# Values estimated by a neural network for possibly hypothetical materials (not simulated directly)

Crystal, Space group, Functional, Polaron binding energy for electrons [meV]
Al₂Cr₃CuS₈, #160, ML-r²SCAN+rVV10 and r²SCAN, 26
F₇InMn, #4, ML-r2SCAN, 259
Sc2GeS4, C2/m, ML-r²SCAN+rVV10 and r²SCAN, 46
BeN₆SnTh₃, #220, ML-r2SCAN, 77
Al₂Ba₂F₁₄MgSr, #4, ML-r2SCAN, 212
O₃Te, #63, ML-r2SCAN, 99
CuZn2AlS4, I-42m, ML-r2SCAN, 21
BaNiTe, I41md, ML-r²SCAN+rVV10 and r²SCAN, 16
NaO₈ScZr₃, #150, ML-r2SCAN, 345
Na₂PbPtS₄, #15, ML-r²SCAN+rVV10 and r²SCAN, 35
KS₂Sm, #166, ML-r2SCAN, 73
CaO₃₄P₈Pb₁₃, #2, ML-r2SCAN, 165
K₃NbS₃Te, #123, ML-r²SCAN+rVV10 and r²SCAN, 62
AlCaN₇Si₄, #186, ML-r2SCAN, 121
Hf3O3N2, Cmcm, ML-r2SCAN, 184
Al₃BaLaO₇, #35, ML-r2SCAN, 150
Fr₂O₃Zr, #62, ML-r2SCAN, 103
Sr4Ag2O, I4mm, ML-r²SCAN+rVV10 and r²SCAN, 31
BaSiAg2Ge2Te2S4, P-1, ML-r2SCAN, 26
CdGaHg₂S₄, #121, ML-r2SCAN, 17
AuO₃Sb, #148, ML-r2SCAN, 47
CaGa₂S₄, #66, ML-r2SCAN, 52
Cs₅Hg₃MgS₉Tl₃, #13, ML-r2SCAN, 54